Estimates from a network trained on simulations.

1. MnIr2Te6 (C2/m, no. 12), single Ir ↔ Mn site swap, charge: 0: ML-r²SCAN ΔE for site exchange of a nearby atom pair 0.48 eV
2. Nb3Ge (Pm-3n, no. 223), single Nb ↔ Ge site swap, charge: 0: ML-r²SCAN ΔE for site exchange of a nearby atom pair 0.58 eV
3. LiBe3BO5 (P21, no. 4), single Li ↔ Be site swap, charge: 0: ML-r²SCAN ΔE for site exchange of a nearby atom pair 1.00 eV
4. Na4Zr5O12 (P-3m1), O and Zr on each other's sites, charge: 0: ML-r²SCAN ΔE for site exchange of a nearby atom pair 8.39 eV
5. TiCr (Fd-3m, no. 227), single Ti ↔ Cr site swap, charge: 0: ML-r²SCAN ΔE for site exchange of a nearby atom pair 0.21 eV
6. Pd2Pt4Sb (P1, no. 1), single Pt ↔ Pd site swap, charge: 0: ML-r²SCAN ΔE for site exchange of a nearby atom pair -0.06 eV
7. CuZnZr(AsO4)3 (R3c, no. 161), single Cu ↔ Zr site swap, charge: 0: ML-r²SCAN ΔE for site exchange of a nearby atom pair 0.61 eV
8. AgSc2S4 (Fd-3m), Ag and Sc on each other's sites, charge: 0: ML-r²SCAN ΔE for site exchange of a nearby atom pair 0.88 eV
9. Ca3MgScZn5Pt3 (C2, no. 5), single Mg ↔ Pt site swap, charge: 0: ML-r²SCAN ΔE for site exchange of a nearby atom pair 1.07 eV
10. Ba2Ga (P63/mmc, no. 194), single Ga ↔ Ba site swap, charge: 0: ML-r²SCAN ΔE for site exchange of a nearby atom pair 2.11 eV
11. BeCuNi2B2 (P6422, no. 181), single Be ↔ Ni site swap, charge: 0: ML-r²SCAN ΔE for site exchange of a nearby atom pair 0.76 eV
12. YIrSn (P63/mmc, no. 194), single Sn ↔ Ir site swap, charge: 0: ML-r²SCAN ΔE for site exchange of a nearby atom pair 1.46 eV
13. U2Co3Ge (P63/mmc, no. 194), single Ge ↔ U site swap, charge: 0: ML-r²SCAN ΔE for site exchange of a nearby atom pair 2.00 eV
14. PrBi2 (Cmcm), Bi and Pr on each other's sites, charge: 0: ML-r²SCAN+rVV10 ΔE for site exchange of a nearby atom pair 2.79 eV
15. CsSc2F7 (Cmmm, no. 65), single Cs ↔ Sc site swap, charge: 0: ML-r²SCAN ΔE for site exchange of a nearby atom pair 4.22 eV
16. Ce3Mn8C3N6 (F-43m), Ce and C on each other's sites, charge: 0: ML-r²SCAN ΔE for site exchange of a nearby atom pair 5.52 eV
17. ErNi10Si2 (P4/nmm, no. 129), single Er ↔ Ni site swap, charge: 0: ML-r²SCAN ΔE for site exchange of a nearby atom pair 2.43 eV
18. Th3Zr2Ti3Ni8 (Fmm2, no. 42), single Th ↔ Zr site swap, charge: 0: ML-r²SCAN ΔE for site exchange of a nearby atom pair 0.05 eV
19. Cd2Si2PAs3 (C2, no. 5), single As ↔ P site swap, charge: 0: ML-r²SCAN+rVV10 ΔE for site exchange of a nearby atom pair 0.12 eV
20. NbNi2B (P21/c, no. 14), single B ↔ Ni site swap, charge: 0: ML-r²SCAN ΔE for site exchange of a nearby atom pair 2.35 eV
21. V12Sn3Bi (Pmmm, no. 47), single Sn ↔ Bi site swap, charge: 0: ML-r²SCAN ΔE for site exchange of a nearby atom pair 0.00 eV
22. In3AlO6 (Pnma, no. 62), single In ↔ Al site swap, charge: 0: ML-r²SCAN+U ΔE for site exchange of a nearby atom pair 0.82 eV
23. AuBi (Pnma, no. 62), single Au ↔ Bi site swap, charge: 0: ML-r²SCAN ΔE for site exchange of a nearby atom pair 1.14 eV
24. AuGa2 (P4/mmm, no. 123), single Au ↔ Ga site swap, charge: 0: ML-r²SCAN ΔE for site exchange of a nearby atom pair 0.85 eV
25. HfNb5N5 (C2/m, no. 12), single Hf ↔ Nb site swap, charge: 0: ML-r²SCAN ΔE for site exchange of a nearby atom pair -0.11 eV
26. Li2ZnS2 (P3m1), Zn and Li on each other's sites, charge: 0: ML-r²SCAN+rVV10 ΔE for site exchange of a nearby atom pair 0.46 eV
27. Cs4Na2Tl2Cl3F9 (I4/mmm, no. 139), single Na ↔ Tl site swap, charge: 0: ML-r²SCAN+rVV10 ΔE for site exchange of a nearby atom pair 0.93 eV
28. MgSc3Ag5 (Fm-3m, no. 225), single Ag ↔ Sc site swap, charge: 0: ML-r²SCAN ΔE for site exchange of a nearby atom pair 1.05 eV
29. Sr2IrO2 (I4/mmm), Ir and Sr on each other's sites, charge: 0: ML-r²SCAN ΔE for site exchange of a nearby atom pair 5.89 eV
30. Si2ReO5 (P-1, no. 2), single Si ↔ Re site swap, charge: 0: ML-r²SCAN+U ΔE for site exchange of a nearby atom pair 4.16 eV
31. MgAl3SbO8 (C2/m), Sb and Mg on each other's sites, charge: 0: ML-r²SCAN ΔE for site exchange of a nearby atom pair 2.28 eV
32. Nb3TaB4 (Cmmm, no. 65), single Ta ↔ Nb site swap, charge: 0: ML-r²SCAN ΔE for site exchange of a nearby atom pair -0.01 eV